Estimates, from a fitted model

For each compound: ML-estimated band gap [eV]; ML-estimated thermal conductivity [W/(cm K)]; ML-estimated atomic volume [Å^3]; ML-estimated static permittivity; ML-estimated enthalpy of formation [eV per atom]
Ge4SeS2.99O0.01 is 1.47 0.0136 21.2 20.7 -0.33
Cu1.5Ag0.5ZnSnSe4 is 0.98 0.0167 23.6 12.2 -0.47
V0.97Ta0.03Cd2BiO6 is 2.74 0.0137 14.08 15.5 -1.7
La0.98Y0.02ZnPO is 1.66 0.0298 18.14 23.1 -2.1
Ta0.08Nb0.92BiO4 is 3.09 0.0126 13.62 57 -2.2
Fe2Ga2O9Tm2 is 2.28 0.053 11.51 16.1 -2.7
Cl6K2RbY (P2_1/c) is 6.51 0.0100 31.8 6.2 -2.4
CaPr2ScGaO7 is 4.97 0.0189 13.05 22.5 -3.4
Ba2GeS2Te2 is 1.71 0.0087 31.7 12.3 -1.5
HgCr1.94Ni0.06S4 is 1.28 0.0226 19.08 14.4 -0.74
Er2EuTe4 is 1.16 0.0095 32.9 15.2 -1.6
BiCaFTe2 is 0.54 0.0113 27.3 42.7 -1.6
Ge3.928Si0.08As2.92 is 0.95 0.0305 22.1 26.4 -0.04
NdTmSe3 is 1.57 0.0113 25.6 19.1 -2.1
AgAuBr6K2 is 1.43 0.0051 32.1 11.6 -1.0
Cu2O4Rb2Sn is 2.49 0.0144 19.70 7.5 -1.4